Estimates for ideal, clean interfaces

film of Nb4O5(100) on Pd3Sn(100)
functional: ML-r2SCAN+rVV10
work of separation W_sep: 3.39 J/m²

film of Cr2AlC(10-10) on AlWO4(20-1)
functional: ML-r2SCAN+rVV10
remark: this method failed a lab check: work of separation
work of separation W_sep: 1.55 J/m²

film of Al(110) on InSb(110)
functional: ML-r2SCAN+rVV10
remark: this method failed a lab check: work of separation
work of separation W_sep: 0.88 J/m²

P6/mmm YSi2(11-20) on P-6m2 NbN(10-11)
functional: ML-r2SCAN+rVV10
work of separation W_sep: 2.88 J/m²

Fm-3m GeTe(100) on P2/c MgWO4(010)
functional: ML-r2SCAN+rVV10
work of separation W_sep: 0.28 J/m²

Au(001)–WO2(100) (tugarinovite structure) interface
functional: ML-r2SCAN+rVV10
remark: this method has passed no lab check, and failed one on pairs that react
work of separation W_sep: 1.46 J/m²

NiAl(110)–MoB2(01−12) (rhombohedral MoB2 structure) interface
functional: ML-r2SCAN+rVV10
remark: this method has passed no lab check, and failed one on pairs that react
work of separation W_sep: 3.01 J/m²

F-43m ZnTe(110) on I4/mmm Ca4Bi2O(001)
functional: ML-r2SCAN+rVV10
work of separation W_sep: 0.31 J/m²